Machine-learning estimates, not calculations

At the ML-predicted HSE06 hybrid DFT level, Be on Hf's site next to Y on Hf's site in monoclinic HfO2 (space group P21/c) shows a pair binding energy (energy released on pairing) for (Be_Hf-Y_Hf)⁰ from Be_Hf¹⁺ + Y_Hf¹⁻ of 1.23 eV.